ML estimates for real and hypothetical materials (not first-principles results):

Cs2ZrTe3 [P21/c]
functional: an ML model of a calculation of effective masses (r²SCAN on HSE06's structure, without spin-orbit coupling)
mean hole mass: 0.7 mₑ

K2Mn2O3 [P21/c]
functional: ML-r²SCAN+U
hole mass: 6 m_e

Mn3Zn2Ni2MoO14 [P-31m]
functional: ML-r²SCAN+U
hole mass: 4 m_e

KIrSe2 [P-3m1]
functional: ML-r2SCAN meta-GGA
hole mass: 1.1 m_e

SrCrSnTe7O19 [C2/c]
functional: ML-r2SCAN meta-GGA
hole mass: 30 m_e

Si2OS2 [Cmc21]
functional: an ML model of a calculation of effective masses (r²SCAN on HSE06's structure, without spin-orbit coupling)
mean hole mass: 0.9 mₑ

Rb3Li2ZnSe6 [C2/m]
functional: ML-r²SCAN+rVV10
hole mass: 1.7 m_e

NaCaAlF6 [P321]
functional: ML-r2SCAN meta-GGA
hole mass: 31 m_e

Rb2MoTe3O12 [C2/m]
functional: ML-r2SCAN meta-GGA
hole mass: 2.7 m_e

Cr12H20N14Mn [P-1]
functional: ML-r²SCAN+rVV10
hole mass: 9 m_e

La2CrSb14O27 [Pbam]
functional: ML-r2SCAN meta-GGA
hole mass: 25 m_e

LaNaTa2O7 [I4/m]
functional: ML-r2SCAN meta-GGA
hole mass: 3.1 m_e

Si2(SO4)3 [P21/c]
functional: ML-r²SCAN+U
hole mass: 8 m_e

Ba2La3YRu2O12 [Cm]
functional: ML-r2SCAN meta-GGA
hole mass: 8 m_e

Rb6CuZnNb3Te12 [P-1]
functional: ML-r²SCAN+rVV10
hole mass: 3.0 m_e

Ba2BiMoS6 [C2/m]
functional: ML-r²SCAN+U
hole mass: 1.6 m_e